{"formula": "CaNaB5O9", "sg": "P21/c, #14", "xc": "ML-DFT (r2SCAN)", "hole effective mass [m₀]": 13}
{"formula": "hexagonal WC (11-20)/trigonal MgI2 (0001)", "xc": "ML-r2SCAN+rVV10", "remark": "this method failed a lab check", "interfacial work of separation [J/m^2]": 0.4}
{"formula": "AlIn2O4", "sg": "C2/m, #12", "xc": "ML-hybrid DFT (HSE06)", "ε∞": 4.2}
{"formula": "PtGe2 on SiGe(001)", "xc": "ML-r2SCAN with HSE06 band edges", "remark": "this method failed a lab check", "Schottky barrier Φn [eV]": 0.9}
{"formula": "interface of β-(Al0.375Ga0.625)2O3 with β-(Al0.75In0.25)2O3, (−201) orientation, at the in-plane lattice constant of β-Al1.25In0.25Ga0.5O3", "xc": "an ML model of a dielectric-dependent hybrid+SOC", "remark": "this method failed a lab check", "conduction band offset Ec(β-Al1.5In0.5O3) − Ec(β-Al0.75Ga1.25O3) [eV]": 0.4}
{"formula": "InIrSc2", "sg": "Fm-3m, #225", "xc": "ML-DFT (r2SCAN)", "bulk elastic modulus [GPa]": 119}
{"formula": "amorphous aluminum titanium yttrium strontium oxynitride (Ti/(Al+Ti+Y+Sr) = 0.37, Y/(Al+Ti+Y+Sr) = 0.08, Sr/(Al+Ti+Y+Sr) = 0.06, N/(N+O) = 0.15)", "xc": "ML-DFT (r2SCAN)", "remark": "a learned potential made the glass", "estimated Eg including tail states [eV]": 2.7}
{"formula": "MoCeN3", "sg": "Pnma, #62", "xc": "ML-hybrid DFT (HSE06)", "estimated band gap [eV]": 0.0}
{"formula": "WSrRaO5", "sg": "Pnma, #62", "case": "(O_Sr + Sr_O) defect complex, charge: 0", "xc": "ML-r2SCAN+rVV10", "total energy change on exchanging the positions of two nearby atoms [eV]": 7.1}
{"formula": "face-centered tetragonal indium metal", "case": "dilute Ni dopant", "xc": "ML-DFT (r2SCAN)", "solution enthalpy referenced to the pure solute element [eV]": 0.9}
{"formula": "a-As0.06B0.25Se0.69", "xc": "ML-r2SCAN with HSE06's shift", "remark": "a learned potential made the glass; this method failed a lab check", "estimated optical band gap (Tauc) [eV]": 2.0}
{"formula": "scandium oxyiodide", "sg": "P4/nmm, #129", "xc": "ML-r2SCAN+rVV10", "bulk elastic modulus [GPa]": 38}
{"formula": "ZnRu2Y2(010) surface", "sg": "C2/c, #15", "xc": "ML-DFT (r2SCAN)", "work function [eV]": 3.4}
{"formula": "PdYSb2", "sg": "P4/nmm, #129", "xc": "ML-DFT (r2SCAN)", "bulk elastic modulus [GPa]": 78}
{"formula": "TiP contact to diamond (100)", "xc": "ML-r2SCAN with HSE06 band edges", "remark": "this method failed a lab check", "Schottky barrier Φn [eV]": 4.0}
{"formula": "β-Al0.25In0.25Ga1.5O3/β-In0.5Ga1.5O3 on β-AlGaO3(001)", "xc": "an ML model of a dielectric-dependent hybrid+SOC", "remark": "this method failed a lab check", "valence band offset Ev(β-Al0.25In0.25Ga1.5O3) − Ev(β-In0.5Ga1.5O3) [eV]": -0.1}